Machine-learning estimates for real and hypothetical materials.

Calculations on dilute-limit Zn incorporation in Sc (scandium) (P63/mmc) with ML-r²SCAN yield a solution energy E_sol (elemental solute reference) of -0.42 eV.